Values estimated by a neural network for known or invented materials (not simulated directly)

We ran ML-r²SCAN+rVV10 on a-Sb27Ge15Se39Te19 (remark: a learned potential made the glass) and found that its Young's modulus is 19.9 GPa. We ran ML-r²SCAN+rVV10 on amorphous Hf69Al19La12 oxide (remark: a learned potential made the glass) and found that its Young's modulus is 137 GPa. When amorphous 91HfO2-9GeO2 (mol%) is calculated with ML-r²SCAN+rVV10 (remark: a learned potential made the glass), the Young's modulus is 144 GPa. We ran ML-r²SCAN+rVV10 on amorphous B42H58 at 2.273 g/cm³ (remark: a learned potential made the glass) and found that its Young's modulus is 299 GPa. We ran ML-r²SCAN+rVV10 on amorphous 27.6In2O3-50.7WO3-13.4Ga2O3-8.2Ta2O5 (mol%) (remark: a learned potential made the glass) and found that its Young's modulus is 67 GPa. When a-C94H6 (3.455 g/cc) is calculated with ML-r²SCAN+rVV10 (remark: a learned potential made the glass), the Young's modulus is 723 GPa. We ran ML-r²SCAN+rVV10 on amorphous Ba47Zr22B20Si11 oxynitride with 59% N (remark: a learned potential made the glass) and found that its Young's modulus is 54 GPa. We ran ML-r²SCAN+rVV10 on amorphous Sb37As14Ge6Se43 (remark: a learned potential made the glass) and found that its Young's modulus is 22.1 GPa. When amorphous Al50Sb44La6 oxynitride with 79% N is calculated with ML-r²SCAN+rVV10 (remark: a learned potential made the glass), the Young's modulus is 109 GPa. When amorphous Al55Hf34Si11 oxynitride with 32% N is calculated with ML-r²SCAN+rVV10 (remark: a learned potential made the glass), the Young's modulus is 164 GPa. We ran ML-r²SCAN+rVV10 on amorphous Te70La24Ge6 oxide (remark: a learned potential made the glass) and found that its Young's modulus is 45.5 GPa. When amorphous Zr92Ti8 oxide is calculated with ML-r²SCAN+rVV10 (remark: a learned potential made the glass), the Young's modulus is 140 GPa. When Ni89Cu7Si4 metallic glass is calculated with ML-r2SCAN meta-GGA (remark: a learned potential made the glass; the modulus is about 15% above a fully relaxed glass's), the Young's modulus is 126 GPa. We ran ML-r2SCAN meta-GGA on Zr53Ge27Y20 metallic glass (remark: a learned potential made the glass; the modulus is about 15% above a fully relaxed glass's) and found that its Young's modulus is 87 GPa. We ran ML-r²SCAN+rVV10 on amorphous Ge31Te59Se10 (remark: a learned potential made the glass) and found that its Young's modulus is 20.7 GPa. We ran ML-r²SCAN+rVV10 on a-Ge10Se65S25 (remark: a learned potential made the glass) and found that its Young's modulus is 11.2 GPa.